Formula; Space group; Functional; Reflectance (450 nm) [%]
Sr2AgMg3Al4; P-4m2; ML-DFT-r2SCAN; 56
LaYMgAu; Amm2; ML-DFT-r2SCAN; 54
AuPtCu3; C2/m; ML-DFT-r2SCAN; 57
Zr4Ni2Si5; P222_1; ML-DFT-r2SCAN; 47
Cr3Fe5Pt; R3; ML-DFT-r2SCAN; 57
V2Ge2Pt2Rh; Immm; ML-DFT-r2SCAN; 53
Ag4Al3; Cmce; ML-DFT-r2SCAN; 71
Ni5InTe; P4/mmm; ML-DFT-r2SCAN; 49
LaY2Bi3; Immm; ML-r2SCAN+rVV10; 42
Ti5W4; I4/mmm; ML-DFT-r2SCAN; 50
Mg4AlB10; P6/mmm; ML-DFT-r2SCAN; 34
TiSbTe4; C2/m; ML-r2SCAN+rVV10; 46
LaRhAl4; Cmcm; ML-DFT-r2SCAN; 55
W2Pd9Zn; P4/mmm; ML-DFT-r2SCAN; 63
O3Rh3PdZn2; P-62m; ML-DFT-r2SCAN; 43
LaPd2; P6/mmm; ML-DFT-r2SCAN; 52
Hf3Ti3NiSn2; P-62m; ML-DFT-r2SCAN; 46
Zr2Pd4AgAl; P-3m1; ML-DFT-r2SCAN; 47
Y2ZrSc4Sn3; P-4m2; ML-DFT-r2SCAN; 45
ZrPd6Bi; P-6m2; ML-DFT-r2SCAN; 58
TiCuPtP; P4/nmm; ML-DFT-r2SCAN; 49
LiSrGa4; P-6m2; ML-DFT-r2SCAN; 61
DyTeW3; P-6m2; ML-r2SCAN+rVV10; 49
LaIrGeIn; Cmcm; ML-DFT-r2SCAN; 45